Estimated by a model fitted to DFT

formula	method	remark	result
Ga(010)/MoSi<sub>2</sub>(101) stack	ML-estimated r²SCAN+rVV10	this method has passed no lab check, and failed one on pairs that react	reversible work per unit area to separate the interface into two free surfaces 2.3 J/m²
Pm-3m VRh3(100) on Fm-3m Na2Te(111)	ML-estimated r²SCAN+rVV10	this method failed a lab check: work of separation	work per unit area to separate the interface into two free surfaces 1 J/m²
film of face-centered cubic Rh(110) on L12 ScRh<sub>3</sub>(100)	ML-estimated r²SCAN+rVV10	-	work per unit area to separate the interface into two free surfaces 4.4 J/m²
film of body-centered cubic Na(111) on cubic MgAl<sub>2</sub>O<sub>4</sub>(111)	ML-estimated r²SCAN+rVV10	this method failed a lab check: work of separation	work per unit area to separate the interface into two free surfaces 2.1 J/m²
film of cubic CsPbBr<sub>3</sub>(100) on cubic Mg<sub>2</sub>Sn(111)	ML-estimated r²SCAN+rVV10	-	work per unit area to separate the interface into two free surfaces 0.7 J/m²
film of orthorhombic Ru<sub>2</sub>Si(001) on cubic ZrRu(100)	ML-estimated r²SCAN+rVV10	-	work per unit area to separate the interface into two free surfaces 4.6 J/m²
film of tetragonal RbN<sub>3</sub>(100) on trigonal PtS<sub>2</sub>(0001)	ML-estimated r²SCAN+rVV10	-	work per unit area to separate the interface into two free surfaces 0.3 J/m²
P63/mmc Ru2B3(10-10) on P42/ncm AuI(001)	ML-estimated r²SCAN+rVV10	this method failed a lab check: work of separation	work per unit area to separate the interface into two free surfaces 0.8 J/m²
P6/mmm YGa2(0001) on P4/nmm TaMoN(001)	ML-estimated r²SCAN+rVV10	-	work per unit area to separate the interface into two free surfaces 2 J/m²
film of cubic GaSb(110) on orthorhombic Sr<sub>2</sub>SnS<sub>4</sub>(100)	ML-estimated r²SCAN+rVV10	-	work per unit area to separate the interface into two free surfaces 0.5 J/m²
Pt3Sn(111) on B-ended MgB2(10−14) (aluminium diboride structure)	ML-estimated r²SCAN+rVV10	this method has passed no lab check, and failed one on pairs that react	reversible work per unit area to separate the interface into two free surfaces 3 J/m²
NiAl(110)/NbN(110) stack	ML-estimated r²SCAN+rVV10	this method has passed no lab check, and failed one on pairs that react	reversible work per unit area to separate the interface into two free surfaces 2.8 J/m²